Machine-learning estimates, not calculations

Task: estimate the surrogate r²SCAN result for Cᵢ diffusion in zinc blende gallium(III) antimonide [F4̄3m, No. 216] (+2 charge state).
Answer: migration barrier 0.77 eV

Q: What does ML-r²SCAN give for Luᵢ diffusion in bixbyite diindium trioxide [Ia3̄, No. 206] (+3 charge state)?
A: The migration barrier is 1.85 eV.

Task: estimate the ML-predicted r²SCAN result for Nb migration by the vacancy mechanism in YOF [R-3m] (rhombohedral, on Y's site, paired with a vacancy of Y, charge -1).
Answer: migration barrier 3.46 eV

Q: What does estimated r²SCAN give for Alᵢ diffusion in zinc blende indium monophosphide [F4̄3m, No. 216] (+3 charge state)?
A: The migration barrier is 1.46 eV.

Task: estimate the estimated HSE result for Pᵢ diffusion in zircon-type hafnium(IV) silicate [I4₁/amd, No. 141] (+1 charge state).
Answer: migration barrier 1.26 eV

Task: estimate the ML-r²SCAN result for Taᵢ diffusion in θ-aluminum(III) oxide [C2/m, No. 12] (+5 charge state).
Answer: migration barrier 2.32 eV

Q: What does surrogate r²SCAN give for Znᵢ diffusion in monoclinic zirconium(IV) oxide [P2₁/c, No. 14] (+2 charge state)?
A: The migration barrier is 2.22 eV.

Task: estimate the surrogate r²SCAN result for Beᵢ diffusion in zinc blende boron monoarsenide [F4̄3m, No. 216] (+2 charge state).
Answer: migration barrier 1.05 eV

Q: What does ML-r²SCAN give for Geᵢ diffusion in wurtzite beryllium monoxide [P6₃mc, No. 186] (+4 charge state)?
A: The migration barrier is 2.7 eV.

Task: estimate the ML-r²SCAN result for Nbᵢ diffusion in wurtzite gallium mononitride [P6₃mc, No. 186] (+3 charge state).
Answer: migration barrier 1.64 eV

Q: What does ML-HSE give for Cᵢ diffusion in zinc blende ZnTe [F4̄3m, No. 216] (+2 charge state)?
A: The migration barrier is 0.85 eV.

Task: estimate the ML-predicted r²SCAN result for Cr migration by the interstitial mechanism in SnO [P4/nmm] (tetragonal, charge 0).
Answer: migration barrier 0.92 eV